- NaTlRuCl6 (C2): ML-r2SCAN+rVV10 shifted to the HSE06 gap direct absorption edge (α = 1 μm⁻¹) 1.63 eV
- (NO)(IF₅)(NO₃) (P-1): ML-r2SCAN+rVV10 shifted to the HSE06 gap direct absorption edge (α = 1 μm⁻¹) 3.32 eV